Machine-learning estimates for real and hypothetical materials

ML-r²SCAN+rVV10 gives Rb2PtCl4 (rubidium tetrachloroplatinate(II)) (space group P4/mmm) (remark: without LO-TO splitting) a highest zone-center phonon of 328 cm⁻¹.

ML-r²SCAN+U predicts that IrMnO4 (space group C2/m) (remark: without LO-TO splitting) has a highest zone-center phonon of 701 cm⁻¹.

ML-r²SCANh predicts that Ra7K3Ge2As3S20 (space group P21/m) (remark: without LO-TO splitting) has a highest zone-center phonon of 476 cm⁻¹.

ML-r²SCAN+U predicts that Tc2OF4 (space group R-3m) (remark: without LO-TO splitting) has a highest zone-center phonon of 702 cm⁻¹.

ML-r²SCAN gives NiFeNdCaC4 (space group Cc) (remark: without LO-TO splitting) a highest zone-center phonon of 1439 cm⁻¹.

ML-r²SCAN gives BaSO4 (space group Cmcm) (remark: without LO-TO splitting) a highest zone-center phonon of 1191 cm⁻¹.

ML-r²SCAN predicts that Al2BaTeO6 (space group P-1) (remark: without LO-TO splitting) has a highest zone-center phonon of 864 cm⁻¹.

ML-r²SCAN gives Ir3Cd3CaO10 (space group F-43m) (remark: without LO-TO splitting) a highest zone-center phonon of 681 cm⁻¹.

ML-r²SCAN gives AuCaBa2O6 (space group Fm-3m) (remark: without LO-TO splitting) a highest zone-center phonon of 691 cm⁻¹.

ML-r²SCAN+rVV10 predicts that TaRb3Se4 (space group Pnma) (remark: without LO-TO splitting) has a highest zone-center phonon of 298 cm⁻¹.

ML-r²SCAN predicts that TeO3 (tellurium(VI) oxide) (space group Cm) (remark: without LO-TO splitting) has a highest zone-center phonon of 851 cm⁻¹.

ML-r²SCAN gives CaSbF5 (space group C2/c) (remark: without LO-TO splitting) a highest zone-center phonon of 547 cm⁻¹.

ML-r²SCAN gives IrRuF6 (space group R-3) (remark: without LO-TO splitting) a highest zone-center phonon of 576 cm⁻¹.

ML-r²SCAN+U predicts that Ba2Mn(SeO4)2·2H2O (space group P-1) (remark: without LO-TO splitting) has a highest zone-center phonon of 3593 cm⁻¹.

ML-r²SCAN gives TaInBa4S8 (space group P213) (remark: without LO-TO splitting) a highest zone-center phonon of 414 cm⁻¹.

ML-r²SCAN gives GdYH2O2 (space group I-42d) (remark: without LO-TO splitting) a highest zone-center phonon of 1088 cm⁻¹.

ML-r²SCAN+rVV10 gives Rb2GeSe3 (space group C2/m) (remark: without LO-TO splitting) a highest zone-center phonon of 322 cm⁻¹.

ML-r²SCAN+D4 gives BiCl3 (space group R-3) (remark: without LO-TO splitting) a highest zone-center phonon of 259 cm⁻¹.

ML-r²SCAN+rVV10 gives ZnCs2Te2 (space group Ibam) (remark: without LO-TO splitting) a highest zone-center phonon of 177 cm⁻¹.

ML-r²SCAN predicts that NaAlTi2N4 (space group Pbcn) (remark: without LO-TO splitting) has a highest zone-center phonon of 828 cm⁻¹.

ML-r²SCAN predicts that Sn2O2F3 (space group C2/c) (remark: without LO-TO splitting) has a highest zone-center phonon of 725 cm⁻¹.

ML-r²SCAN+rVV10 gives AsP (space group P21/m) (remark: without LO-TO splitting) a highest zone-center phonon of 409 cm⁻¹.

ML-r²SCAN+rVV10 predicts that Na2CdGeS4 (space group I-42m) (remark: without LO-TO splitting) has a highest zone-center phonon of 385 cm⁻¹.

ML-r²SCAN predicts that TiK2Te3 (space group Cmc21) (remark: without LO-TO splitting) has a highest zone-center phonon of 286 cm⁻¹.

ML-r²SCAN+U predicts that Ni2V3Ca3Ba3F27 (space group P-1) (remark: without LO-TO splitting) has a highest zone-center phonon of 627 cm⁻¹.

ML-r²SCAN gives In16Ca7SrO32 (space group P-43m) (remark: without LO-TO splitting) a highest zone-center phonon of 616 cm⁻¹.

ML-r²SCAN gives ZrHf2Ba3O9 (space group C2) (remark: without LO-TO splitting) a highest zone-center phonon of 795 cm⁻¹.

ML-r²SCAN predicts that RbMgCO3F (space group P-6c2) (remark: without LO-TO splitting) has a highest zone-center phonon of 1472 cm⁻¹.

ML-r²SCAN+rVV10 predicts that Bi2Cd2Se5 (space group P-3m1) (remark: without LO-TO splitting) has a highest zone-center phonon of 185 cm⁻¹.

ML-r²SCAN+rVV10 gives AgMgP (space group F-43m) (remark: without LO-TO splitting) a highest zone-center phonon of 264 cm⁻¹.

ML-r²SCAN+rVV10 predicts that ScCsS2 (space group Immm) (remark: without LO-TO splitting) has a highest zone-center phonon of 340 cm⁻¹.

ML-r²SCAN+rVV10 predicts that ordered MgSe0.75S0.25 (space group P-43m) (remark: without LO-TO splitting) has a highest zone-center phonon of 335 cm⁻¹.